Estimates, from a fitted model

The room-temperature ML-estimated electron affinity χ of Ca2.73Mg1.27Sb3 is 2.8 electron volts.
The room-temperature ML-estimated highest phonon frequency of EuAu2 is 130 cm⁻¹.
The room-temperature ML-estimated band gap of Pd(ClO3)2 is 2.7 eV.
The room-temperature ML-estimated melting point T_m of Tl2Ge(TaS3)2 is 1185 K.
The room-temperature ML-estimated thermal conductivity of Mg3Zr2S7 is 1.9 W/(m K).
The room-temperature ML-estimated band gap of Li2CsH5.95N3O0.05 is 3.8 eV.
The room-temperature ML-estimated low-frequency dielectric constant of CrZrO3 is 29.4.
The room-temperature ML-estimated polycrystalline bulk modulus of Ir0.76Fe0.24S2 is 100 GPa.